Surrogate-model predictions

| crystal | method | remark | work of separation [J/m²] |
|---|---|---|---|
| Th(100) [Fm-3m]/CuGaS$_2$(101) [I-42d] junction | ML-r2SCAN+rVV10 | this method failed a lab check: work of separation | 2.2 |
| SrPd$_2$(111) [Fd-3m]/SrZnO$_2$(001) [Pnma] junction | ML-r2SCAN+rVV10 | this method failed a lab check: work of separation | 1.4 |
| MgAg(100) [Pm-3m]/YSi$_2$(001) [I4$_1$/amd] junction | ML-r2SCAN+rVV10 | - | 1.9 |
| Ir(111) [Fm-3m]/MoP(10-11) [P-6m2] junction | ML-r2SCAN+rVV10 | - | 4.6 |
| HfB$_2$(11-20) [P6/mmm]/CuGaSe$_2$(103) [I-42d] junction | ML-r2SCAN+rVV10 | this method failed a lab check: work of separation | 1.9 |
| Au(001)/orthorhombic perovskite-type NaTaO$_3$(010) | ML-r2SCAN+rVV10 | this method failed a lab check: a work of adhesion's change between two substrates | 0.6 |
| R-3m Bi3Se4(0001) on Cmcm ZrGe2(021) | ML-r2SCAN+rVV10 | - | 0.9 |
| Pm-3m Pd3Sn(111) on Pm-3m CsCl(110) | ML-r2SCAN+rVV10 | this method failed a lab check: work of separation | 0.5 |
| Mg$_3$Sb$_2$(10-11) [P-3m1]/ZnCN$_2$(100) [I-42d] junction | ML-r2SCAN+rVV10 | - | 0.6 |
| P-62m TaN(10-11) on Pnnm NiSb2(010) | ML-r2SCAN+rVV10 | - | 1.8 |
| Pd$_3$Sn(110) [Pm-3m]/YB$_6$(110) [Pm-3m] junction | ML-r2SCAN+rVV10 | - | 3.8 |
| Cu$_3$Al(021) [Pmmn]/Tc(10-11) [P6$_3$/mmc] junction | ML-r2SCAN+rVV10 | - | 4.2 |
| Os(0001)/monoclinic tungsten trioxide-type WO$_3$(010) | ML-r2SCAN+rVV10 | this method failed a lab check: a work of adhesion's change between two substrates | 0.9 |
| Fm-3m Au(111) on Pnnm Pd2B(101) | ML-r2SCAN+rVV10 | - | 2.6 |
| P63/mmc Ti3Al(10-10) on I-42d CdSnAs2(110) | ML-r2SCAN+rVV10 | this method failed a lab check: work of separation | 2.6 |
| HoTl(110) [Pm-3m]/Pd$_2$B(010) [Pnnm] junction | ML-r2SCAN+rVV10 | - | 2.9 |
| Ce(111)/Sn-terminated 211 MAX-type Ti$_2$SnC(0001) | ML-r2SCAN+rVV10 | this method has passed no lab check, and failed one on pairs that react | 2.8 |
| LaCu$_2$(0001) [P6/mmm]/TiGa$_3$(001) [I4/mmm] junction | ML-r2SCAN+rVV10 | - | 2.8 |
| BaSiO$_3$(001) [P2$_1$2$_1$2$_1$]/Bi$_2$O$_2$Te(112) [I4/mmm] junction | ML-r2SCAN+rVV10 | - | 0.7 |
| Mg(0001) [P6$_3$/mmc]/BaGeO$_3$(001) [P2$_1$2$_1$2$_1$] junction | ML-r2SCAN+rVV10 | this method failed a lab check: work of separation | 0.7 |
| MoTe$_2$(001) [P2$_1$/m]/AgCd$_2$GaS$_4$(100) [Pmn2$_1$] junction | ML-r2SCAN+rVV10 | this method failed a lab check: work of separation | 0.3 |
| CuPd(110)/Zr-terminated orthorhombic perovskite-type CaZrO$_3$(010) | ML-r2SCAN+rVV10 | this method failed a lab check: a work of adhesion's change between two substrates | 1.4 |
| R-3 CaMgC2O6(21-34) on Pnma GeSe(100) | ML-r2SCAN+rVV10 | - | 0.3 |
| Bi(0001)/rock salt-type KBr(110) | ML-r2SCAN+rVV10 | this method failed a lab check: a work of adhesion's change between two substrates | 0.2 |